1. PdPb2 on diamond(110): ML-r²SCAN with HSE06 band edges (remark: this method failed a lab check) n-type barrier height 3.97 eV
2. ZrCr2P6HO19 (Pbam): ML-r²SCAN+U, with HSE06's ε∞ low-frequency dielectric constant 6.10
3. Zn2BGaO5 (R3c): ML-r2SCAN (remark: without LO-TO splitting) maximum zone-center phonon frequency (no LO-TO splitting) 1166 cm-1
4. LiScTe2 (P-421m), neutral Li vacancy, Li-rich: ML-r²SCAN+rVV10 E_form 1.92 eV
5. tetragonal SnO₂(110)/orthorhombic SrZnO₂(001) heterojunction, lattice match 2: ML-r²SCAN+rVV10 with HSE06 band edges valence band step from SrZnO₂ to SnO₂ -1.00 eV
6. Sr2Sm(AsO4)(OH)4 (R3): ML-r2SCAN formation energy per atom -2.24 eV per atom
7. HoSc2Se2S (Immm): ML-PBEsol G 47.9 GPa
8. Zr4NiN2 (Cmcm): ML-r2SCAN bulk modulus B_0 190 GPa
9. Mg2InGa3O8 (R-3m): ML-r2SCAN low-frequency dielectric constant 9.9
10. amorphous As₃₄S₂₃Si₂₆Te₁₇: ML-r²SCAN+D3 (remark: a learned potential made the glass) estimated E_gap (excl. tail states) 1.60 eV
11. Cs₄F₁₀InTh (Pm): ML-HSE06 estimated energy gap 4.38 eV
12. Mg2N (Fddd), (001) surface: ML-r2SCAN work function Φ 3.33 eV